Estimates for ideal, clean interfaces

tetragonal Fe2B(001)/tetragonal Zr3GeO8(001) interface by estimated r2SCAN+rVV10 (remark: this method failed a lab check: work of separation) -> work of separation per unit area 2.32 J m-2
Im-3m Na(110) on Pm-3m Ti3AlC(110) by estimated r2SCAN+rVV10 -> work of separation per unit area 1.33 J m-2